Machine-learning estimates, not calculations

* 4H-SiC, B_C-I_C pair: ML-HSE06 (remark: shallow levels aren't counted) transition level above valence band (+1/0) 2.32 eV